# Properties predicted by machine learning for real and hypothetical materials

NbB2 on Si(001) by ML-DFT-r2SCAN -> interface energy per unit area 1.51 J/m²
interface between Ta2AlC and α-Ga2O3(11-20) by ML-DFT-r2SCAN -> interface energy per unit area -2.82 J/m²
interface between Rh2Sb and Ge(110) by ML-DFT-r2SCAN -> interface energy per unit area -0.01 J/m²
GdSi on AlAs(110) by ML-DFT-r2SCAN -> interface energy per unit area -0.18 J/m²